Formula  Functional  Remark  Work of separation [J/m²]
CdCl2(0001)/Ar(111)  ML-r2SCAN+rVV10  this method failed a lab check  0.12
InSb(100)/BaMg2As2(10-11)  ML-r2SCAN+rVV10  this method failed a lab check  0.64
K3P(0001)/NbRuSb(110)  ML-r2SCAN+rVV10  this method failed a lab check  0.98
GaAs(110)/RuGa2(010)  ML-r2SCAN+rVV10  this method failed a lab check  1.76
V(110)/CeO2(110)  ML-r2SCAN+rVV10  this method failed a lab check  3.28
Ir(111)/MgSiN2(010)  ML-r2SCAN+rVV10  this method failed a lab check  2.52
YPt3(100)/Cu2S(101)  ML-r2SCAN+rVV10  this method failed a lab check  2.41
SrTa2O6(001)/β-Co(111)  ML-r2SCAN+rVV10  this method failed a lab check  1.41
R-3m KTbS2(10-14) on I-42d AgInS2(110)  ML-r2SCAN+rVV10  this method failed a lab check  0.68
Pt2Ge(10-11)/Ta5Ge3(110), coincidence cell 2  ML-r2SCAN+rVV10  this method failed a lab check  4.46
P6222 TaGe2(10-10) on R-3c AlF3(11-20), fit 3  ML-r2SCAN+rVV10  this method failed a lab check  0.74
Sr2TiO4(001)/MgAl2O4(111), coincidence cell 3  ML-r2SCAN+rVV10  this method failed a lab check  2.45
CsCl(110)/Mo3Ga(111)  ML-r2SCAN+rVV10  this method failed a lab check  0.90
CuAl(10-1)/BeTe(110)  ML-r2SCAN+rVV10  this method failed a lab check  0.84
KF(100)/MoSe2(0001)  ML-r2SCAN+rVV10  this method failed a lab check  0.24
Ba3SnO(110)/ZnTe(110)  ML-r2SCAN+rVV10  this method failed a lab check  0.76
ZrS3(001)/YPtSb(110)  ML-r2SCAN+rVV10  this method failed a lab check  1.02
LaMg2(111)/DyH2(110), coincidence cell 3  ML-r2SCAN+rVV10  this method failed a lab check  1.42
ScPd3(111)/InGaZnO4(11-20)  ML-r2SCAN+rVV10  this method failed a lab check  2.11
YSe(100)/Nb2B3(010), coincidence cell 2  ML-r2SCAN+rVV10  this method failed a lab check  2.11
W5Si3(100)/ZnTe(100)  ML-r2SCAN+rVV10  this method failed a lab check  1.56
P63/mmc Nd(0001) on P63/m Si3N4(10-10), fit 2  ML-r2SCAN+rVV10  this method failed a lab check  3.29
Ag2MoO4(110)/SiC(110) [F-43m]  ML-r2SCAN+rVV10  this method failed a lab check  2.40
orthorhombic CaSnO3(001)/KI(100), coincidence cell 2  ML-r2SCAN+rVV10  this method failed a lab check  0.43